1. Ca<sub>3</sub>Cd(O<sub>2</sub>)<sub>4</sub> (P2): ML-HSE06 estimated band gap 4.58 eV